Surrogate-model predictions

orthorhombic RbO(011)/orthorhombic SnWO4(010) junction / estimated r2SCAN+rVV10 / ideal work of separation: 0.36 J/m^2
Pm-3m RuAl(100) on Fm-3m HfO2(111) / estimated r2SCAN+rVV10 (remark: this method failed a lab check: work of separation) / ideal work of separation: 2 J/m^2
hexagonal Hf5Al3N(0001)/hexagonal Pt2B(0001) junction / estimated r2SCAN+rVV10 / ideal work of separation: 4.82 J/m^2
rhombohedral Al2O3(01-12)/orthorhombic YAlO3(001) junction / estimated r2SCAN+rVV10 / ideal work of separation: 1.81 J/m^2
bcc Cr(111)/cubic SrO(100) junction / estimated r2SCAN+rVV10 (remark: this method failed a lab check: work of separation) / ideal work of separation: 1.75 J/m^2
hexagonal Hf5Ge3(10-10)/cubic TaN(100) junction / estimated r2SCAN+rVV10 / ideal work of separation: 3.35 J/m^2
I4/m Nb4N5(001) on Fm-3m YN(100) / estimated r2SCAN+rVV10 (remark: this method failed a lab check: work of separation) / ideal work of separation: 1.99 J/m^2
hexagonal WB2(0001)/cubic HfO2(111) junction / estimated r2SCAN+rVV10 (remark: this method failed a lab check: work of separation) / ideal work of separation: 1.93 J/m^2
orthorhombic Y3Ge5(001)/tetragonal Sn(100) junction / estimated r2SCAN+rVV10 / ideal work of separation: 1.08 J/m^2
orthorhombic IrGe(011)/cubic TiRu(110) junction / estimated r2SCAN+rVV10 / ideal work of separation: 4.02 J/m^2
body-centered cubic Na(111)/rhombohedral RbSmO2(0001) junction / estimated r2SCAN+rVV10 (remark: this method failed a lab check: work of separation) / ideal work of separation: 0.21 J/m^2
triclinic HfZrO4(001) [baddeleyite (001)]/rhombohedral BaSnF6(10-10) junction / estimated r2SCAN+rVV10 / ideal work of separation: 1.3 J/m^2